Compound, Theory, Remark, Result
GaAs0.5625Sb0.4375/AlAs0.6875P0.3125 on GaAs(110), ML-HSE06 + spin-orbit coupling, this method failed a lab check, band offset VBM(GaAs0.5625Sb0.4375) − VBM(AlAs0.6875P0.3125) 1.33 eV
"junction between In0.375Al0.0625Ga0.5625As and CdS1−xTex (x = 0.25), strained to InP (001)", ML-HSE06 + spin-orbit coupling, this method failed a lab check, band offset VBM(In0.375Al0.0625Ga0.5625As) − VBM(CdS0.75Te0.25) 0.62 eV